compound & space group & system & functional & remark & result \\
\hline
MgSTe (12.5% Te)/Zn0.25Cd0.75S0.8125Se0.1875 heterojunction, strained to Zn0.0625Cd0.9375S (001) & - & - & ML-HSE06 + SOC & this method failed a lab check & conduction-band offset (second layer minus the first layer) -1.22 eV \\
(10-11) intermetallic La3Cu2Ag surface & P-3m1 & - & ML-r2SCAN & - & workfunction 2.73 eV \\
YScO3 & Pnma & Si on Y's site & ML-HSE06 & further charges may be stable & E(0/1−) - E_VBM 5.05 eV \\
calcium iridium vanadium oxide CaIrVO6 & C2/c & (001) slab & ML-r2SCAN & - & E_vac − E_VBM 5.00 eV \\
Cr2Gd6Ca2Ra3O19 & Pnma & - & ML-r2SCAN & without LO-TO splitting & highest-frequency Γ mode without LO–TO splitting 774 cm^-1 \\
Ba0.5Pb0.5TiO3/AgTaO3 heterojunction, strained to GdScO3 (001) & - & - & an ML model of a dielectric-dependent hybrid + SOC & this method failed a lab check & conduction-band offset (second layer minus the first layer) 0.38 eV \\
amorphous W59N32P9 & - & - & ML-r2SCAN & a learned potential made the glass & density (d) 14.70 g/cm3 \\
NaYS2 (10-14) (R-3m)/Rb2HgO2 (001) (I4/mmm) interface & - & - & ML-r²SCAN+rVV10 with HSE06 band edges & - & valence-band offset (film minus the substrate) 1.24 eV \\
amorphous Si65Eu35 oxynitride with 35% N & - & - & ML-r2SCAN & a learned potential made the glass & per-atom formation energy -2.29 eV atom⁻¹ \\
titanium zirconium nitride Ti2Zr3N4 & P-3m1 & neutral point defect Va_N, nitrogen chemical potential at its upper limit & ML-r2SCAN & - & E_f 3.62 eV \\
intermetallic Y5Al7GaCu8 & P2_1/m & - & ML-r2SCAN & - & E_f -0.46 eV atom⁻¹ \\
zinc gallium telluride & I-4 & - & ML-r2SCAN & - & ε_inf 8.9 \\
beryllium aluminum carbide Be3Al2C3 & R3m & (11-26) slab & ML-r2SCAN & - & E_vac − E_VBM 3.88 eV \\
InGa3N4 & P3m1 & Mg on In's site & ML-r²SCAN with HSE06 band edges & further charges may be stable & E(0/1−) - E_VBM 0.23 eV \\
(0001) intermetallic MnCo3Al2 surface & P-3m1 & - & ML-r2SCAN & - & workfunction 4.33 eV \\
niobium nitride Nb5N6 & P6_3/mcm & - & ML-PBEsol & - & ρ(300 K) 130 μΩ-cm \\
thallium copper gallium oxide TlCuGa2O4 & P-6m2 & (11-20) slab & an ML model of the study of adsorption in HSE06 (starting from r²SCAN's structures) & - & DFT-HSE06 adsorption energy of atomic hydrogen -0.04 eV \\
In4Be2Mg2Te5S5 & P-3m1 & - & ML-HSE06 & - & ε_inf 6.49 \\
(11-2) Ra2Ba3Ge2N6 surface & C2/c & - & ML-r2SCAN & - & specific surface energy 0.59 J/m2 \\
intermetallic YNi3CuAl & P2/m & - & ML-r2SCAN & - & bulk modulus 143 GPa \\
SrIn2Sn & P4/mmm & (102) surface & an ML model of the study of adsorption in HSE06+D4 (starting from r²SCAN+rVV10's structures) & - & CO adsorption energy (HSE06+D4) -0.49 eV \\
CuGaSe2 (110) (I-42d)/La3TaO7 (001) (Cmcm) interface & - & - & ML-r²SCAN+rVV10 with HSE06 band edges & - & valence-band offset (film minus the substrate) 2.38 eV \\
DyNi6Si4 & P-6m2 & - & ML-r2SCAN & - & E_f -0.70 eV atom⁻¹ \\
barium gallium arsenide Ba3Ga2As4 & Pca2_1 & - & ML-r²SCAN+rVV10 & without LO-TO splitting & highest-frequency Γ mode without LO–TO splitting 243 cm^-1 \\